* ordered Cs0.25Na0.75F [Cmmm]: ML-r²SCAN+rVV10 hole mass (along c) 4 m_e
* Ca3AlAs3 [Pnma]: ML-r²SCAN+rVV10 hole mass (along c) 0.9 m_e